Approximate values: calculated results with some random noise added.

Going by approximate r2SCAN+rVV10 with HSE06 band edges, the hole injection barrier for AuZn(100) [Pm3̄m]/Sr₂TiO₄(001) [I4/mmm] (remark: this method failed a lab check: a barrier's change between two metals on one substrate) should be 3.32 eV.
Applied to carbon at the nitrogen position paired with magnesium at the gallium position in wurtzite GaN (P6₃mc, #186), approximate DFT-HSE06 gives the (-/2-) CTL above the VBM as 2.60 eV.
Note on Ir on amorphous SiO2 (remark: a learned potential made the glass; doubtful): hole injection barrier with approximate r2SCAN with HSE06 band edges is about 4.46 eV.
In this work, the binding energy of the complex for (Ge_Si-Hᵢ)⁻ formed from Ge_Si⁰ + Hᵢ⁻ (positive if bound) for substitutional germanium paired with hydrogen in an interstitial position in c-Si at the approximate DFT-HSE06 level is 0.6 eV.
Turning to a Cu₂HgSiTe₄(001) [I4̄2m]/Ga₂Te₅(121) [I4/m] heterostructure, the approximate r2SCAN+rVV10 with HSE06 band edges valence band offset of Cu₂HgSiTe₄ with respect to Ga₂Te₅ amounts to about 0.40 eV.
